Formula & Space group & Case & Method & Remark & Result \\
\hline
La₄AgCu₆S₁₀ & P1̄ & - & ML-DFT (r2SCAN) & - & plasma frequency 1.38 eV \\
Al0.25Ga0.75P0.3125Sb0.6875/In0.5625Al0.4375As0.5P0.5 on InP(001) & - & - & ML-HSE06 with spin–orbit coupling & this method failed a lab check & electron barrier from the first layer into the second -0.25 eV \\
K₂Na₂Ca₃BeP₆ & P2₁ & - & ML-HSEsol & - & energy of formation -0.79 eV per atom \\
RhCr on Al₂O₃ & - & - & ML-DFT (r2SCAN) & a learned potential made the glass; this method failed a lab check & effective work function 4.46 eV \\
PbY₂Te₄ & P2/m & - & ML-DFT (r2SCAN) & without LO-TO splitting & top optical phonon 169 cm⁻¹ \\
BaClBr & Pnma & (100) surface & ML-r2SCAN+rVV10 & - & surface energy 0.44 J/m² \\
BiInSe₃ & Pnma & (001) surface & ML-DFT (r2SCAN) & - & ionization potential 5.91 eV \\
Na₃BiSb₂Se₆ & P1̄ & neutral bismuth vacancy (V_Bi), Bi-rich & ML-DFT (r2SCAN) & - & defect formation energy 2.87 eV \\
Ca₂Rh₃Ge₅ & Ibam & (100) surface & ML-r2SCAN+rVV10 & - & work function 4.03 eV \\
Sc₃CoIn₃Ge₂ & P6̄2m & (101̄0) surface & ML-DFT (r2SCAN) & - & surface energy 1.10 J/m² \\
GeRuO & P-421m & - & ML-DFT (r2SCAN) & - & estimated band gap 0.00 eV \\
Sn₃Au₄ & P2₁/c & neutral gold vacancy (V_Au), Au-rich & ML-r2SCAN+rVV10 & - & defect formation energy 0.53 eV \\
cubic CsCl(100) on tetragonal PbTiO₃(100) & - & - & ML-r2SCAN+rVV10 & this method failed a lab check & work of separation 0.60 J/m² \\
W impurity in Ta at T = 550 K & - & - & ML-DFT (r2SCAN) & - & free energy of segregation to grain boundaries -0.14 eV \\
LaSc₃S₆ & P2₁/m & pair of La_Sc and Sc_La antisite defects, charge: 0 & ML-DFT (r2SCAN) & - & energy to exchange two nearby atoms 1.41 eV \\
HgCdI₄ & I4̄ & - & ML-r2SCAN+D4 & - & static permittivity 8.3 \\